Values estimated by a neural network for materials that may not exist (not calculations).

When amorphous Ba94W6 oxide is calculated with ML-r2SCAN+rVV10 (remark: a learned potential made the glass), the elastic modulus is 36.8 GPa.